Approximate values: calculated results with some random noise added.

Property: transition level below conduction band (+7/+5); system: substitutional niobium on the hafnium site complexed with substitutional sulfur on the oxygen site (Nb_{Hf}–S_{O}) in m-HfO2 (remark: Nb_Hf–S_O(+7) may not be converged; a level of Nb_Hf–S_O may be missing); approximate HSE06 hybrid DFT value: 5.27 eV.
Entry for substitutional fluorine on the oxygen site complexed with an aluminum vacancy (F_{O}–V_{Al}) in theta-Al2O3: approximate HSE06 hybrid DFT transition level below conduction band (0/-1) = about 5.38 eV.
Here the transition level below conduction band (0/-1) for substitutional lithium on the magnesium site complexed with substitutional titanium on the magnesium site (Li_{Mg}–Ti_{Mg}) in B1 MgO is given by approximate HSE06 hybrid DFT as about 1.12 eV.
For a system consisting of Ca on Al's site next to Hf on Al's site in alpha-Al2O3 (R-3c), the approximate HSE06 hybrid DFT transition level below conduction band (+2/+1) is about 7.74 eV.
In this work, the transition level below conduction band (+1/0) for substitutional lutetium on the hafnium site (Lu_{Hf}) in baddeleyite-type HfO2 at the approximate HSE06 hybrid DFT level is about 5.69 eV.
The approximate HSE06 hybrid DFT data give the transition level below conduction band (-1/-3) for substitutional germanium on the lanthanum site (Ge_{La}) in hexagonal La2O3 (P-3m1, trigonal) as 1.1 eV.
If approximate HSE06 hybrid DFT is used for substitutional lanthanum on the hafnium site complexed with substitutional tantalum on the hafnium site (La_{Hf}–Ta_{Hf}) in ordered Hf0.5Zr0.5O2 (Pc, monoclinic, an ordered alloy), the resulting transition level below conduction band (+1/0) is about 5.03 eV.
Method: approximate HSE06 hybrid DFT; property: transition level below conduction band (+6/+5); structure: N on O's site next to Si on Ga's site in beta-Ga2O3 (C2/m) (remark: the host may rearrange around N_O–Si_Ga(+6); N_O–Si_Ga(+6) may not be converged; N_O–Si_Ga(+5) is lower with its parts further apart; N_O–Si_Ga(+5) has rearranged away from the named sites; the host may rearrange around N_O–Si_Ga(+5); N_O–Si_Ga(+5) may not be converged); value: 3.67 eV.
